At the ML-r2SCAN level, CaPbTeO6 (P312) shows a static dielectric constant of 11. According to ML-r2SCAN, Ca3Sn2O7 (I4/mmm) has a static dielectric constant of 32. At the ML-r2SCAN level, Ba6PbO8 (Fm-3m) shows a static dielectric constant of 23. According to ML-r2SCAN and HSE06, CaIrF6 (Imm2) has a static dielectric constant of 5.2.